Sn$_{4}$Ba$_{10}$N$_{3}$ (I4/mmm) / ML-r²SCAN / interband ε2 (1 eV) 4.71
Sn$_{6}$Ag$_{3}$Fe$_{2}$Ga$_{9}$Mg$_{9}$ (C2/m) / ML-r²SCAN / interband ε2 (1 eV) 51.9
CoNb$_{3}$B$_{7}$ (Cmcm) / ML-r²SCAN / interband ε2 (1 eV) 50.8
PbNi$_{2}$ (Cmmm) / ML-r²SCAN / interband ε2 (1 eV) 44.7